Surrogate-model predictions

HfO2 (P21/c), Bi atom at an interstitial site in charge state +3, monoclinic by ML-estimated r2SCAN -> long-range migration barrier 2.35 eV
wurtzite AlN (P63mc), extra N atom between lattice sites and one Mn atom in place of a host Al atom on neighbouring sites by estimated HSE06 (remark: shallow levels aren't counted) -> (+1/0) level measured from the valence band maximum 1.63 eV
α-quartz SiO2, Br on the O sublattice and one Be atom in an interstitial position on neighbouring sites by ML-predicted HSE06 -> binding energy of the pair in charge state +3 -1.5 eV
HfZrO4, N atom at an interstitial site, q = +1, ordered ferroelectric by surrogate HSE06 -> activation energy for migration 1.41 eV
wurtzite ZnO (P63mc), substitutional Fe on the Zn sublattice paired with P on the O site by surrogate HSE06 -> binding energy of the complex formed via Fe_Zn(+1) + P_O(-1) → Fe_Zn–P_O(0) 1.23 eV
rutile SnO2, La on Sn's site next to Te on O's site by ML-predicted HSE06 (remark: shallow levels aren't counted) -> transition level above valence band (+3/+1) 1.17 eV
monoclinic ZrO2, La substituting for Zr in the first coordination shell of the Ga-on-O substitution by ML-predicted HSE06 -> binding energy (attraction positive) for Ga_O(-2) + La_Zr(-1) → Ga_O–La_Zr(-3) -0.13 eV
β-Si3N4, interstitial O as a nearest neighbour of an empty N lattice site by ML-HSE06 -> E_B (neutral) 3.62 eV
α-Al2O3, Cr interstitial next to a Cu atom at an interstitial site by surrogate HSE06 (remark: shallow levels aren't counted) -> transition level for 0/-1 relative to the VBM 7.23 eV
diamond, single Fe interstitial adjacent to Mg substituting for C by ML-HSE06 -> binding energy (positive if they attract) (Mg_C(+1) + Fe_i(+1) → Mg_C–Fe_i(+2)) 3.16 eV
cubic Y2O3 (Ia-3), Ta occupying one Y site adjacent to the Na_Y substitutional defect by surrogate HSE06 -> pair binding energy for a Fermi level at mid-gap 1.26 eV
bulk 2H-MoS2, nearest-neighbor pair of a lithium interstitial and an extra, interstitial lithium atom by ML-predicted HSE06 -> binding energy (Fermi level at the conduction band's bottom) -0.37 eV
4H-SiC (P63mc), In_C-Si_C pair by estimated HSE06 (remark: shallow levels aren't counted) -> ε(+3/+2) − E_V 0.23 eV
bulk 2H-WSe2, nearest-neighbor pair of Fe replacing a W atom and a Cu atom occupying a W site by surrogate HSE06 (remark: shallow levels aren't counted) -> ε(-1/-2) − E_V 0.92 eV
β-Ga2O3, nearest-neighbour configuration of one Fe atom in place of a host Ga atom and one Ti atom in place of a host Ga atom by estimated HSE06 -> defect-pair binding energy for Fe_Ga(0) + Ti_Ga(0) → Fe_Ga–Ti_Ga(0) 0.29 eV
ZrSiO4 (I41/amd), Ge substituting for Zr paired with Zn replacing a Si atom by estimated HSE06 -> binding energy for Ge_Zr(0) + Zn_Si(-1) → Ge_Zr–Zn_Si(-1) 0.62 eV